Estimates for ideal, clean interfaces

## cubic YIr₂(110) covered by cubic ZrMo₂(110)
ML-estimated r2SCAN+rVV10 results
work of separation (WoS): 6.07 J m-2

## Tl(0001) on top of bixbyite-structured Sc₂O₃(110)
ML-estimated r2SCAN+rVV10 results
remark: this method failed a lab check: a work of adhesion's change between two substrates
interfacial cleavage energy: 0.58 J m-2

## cubic GaSb(100) covered by paraelectric BaAl₂O₄(0001)
ML-estimated r2SCAN+rVV10 results
work of separation (WoS): 0.81 J m-2

## hexagonal YCu₅(10-10) covered by bcc W(110)
ML-estimated r2SCAN+rVV10 results
work of separation (WoS): 3.48 J m-2

## tetragonal Cu₂ZnGeSe₄(001) covered by cubic HfW₂(100)
ML-estimated r2SCAN+rVV10 results
remark: this method failed a lab check: work of separation
work of separation (WoS): 3.35 J m-2

## hexagonal Nb₃Se₄(11-20) covered by cubic TmAu(100)
ML-estimated r2SCAN+rVV10 results
work of separation (WoS): 2 J m-2

## hexagonal Ti₂AlC(0001) covered by cubic ScAs(100)
ML-estimated r2SCAN+rVV10 results
work of separation (WoS): 3.22 J m-2

## TiSi2-type RuAl₂(101) covered by rhombohedral Ga₂O₃(01-12)
ML-estimated r2SCAN+rVV10 results
work of separation (WoS): 2.09 J m-2